Estimates, from a fitted model

Columns: ML-estimated volume per atom V₀ [Å³]; ML-estimated bulk modulus K [GPa]; ML-estimated shear modulus [GPa]; ML-estimated room-temperature thermal conductivity [W/mK]
Na₄Si₈H₁₀O₁₃ = 12.51 27.8 19.7 2.88
Co₂TaB₄ = 8.55 292 179 30.2
CeYGe₂ = 24.2 75 43.7 6.7
TeSCsF₅ (Pnma) = 20.9 13.6 6.6 0.73
SnCI₃O₆N₃ = 22.3 12.3 6.6 1.25
ZnBa₂O₄ = 16.27 85 35.3 1.42
F₄O₄N₂SBr₂ = 17.14 9.0 4.78 0.94
Al₂Ba₂O₅ (Pnma) = 15.56 98 44.8 2.42
As₁₆Ni₁₂Sc₈Sn₃Sr₄ = 18.27 84 46.0 11.8
Sm₀.₉Y₀.₁ = 33.1 37.1 19.6 6.7
Sr₅Sb₃F (P6₃/mcm) = 31.2 40.6 25.3 0.96
KGe₃P₃ = 24.3 25.4 16.5 3.38
DyCa₂N₂Cl (Pnma) = 18.14 79 49.3 2.79
RhIr₂ = 13.96 323 199 143
Sc₀.₇₄V₀.₂₆N₀.₈₆O₀.₁₄ = 11.12 189 115 7.0
H₂C₆SN₃O₆ = 11.74 14.3 7.8 2.66